Surrogate-model predictions

monoclinic HfO2 (P21/c), vacancy of Hf next to interstitial Co; ML-estimated hybrid DFT (HSE06) (remark: shallow levels aren't counted); (−4/−3) charge transition level above the VBM 5.2 eV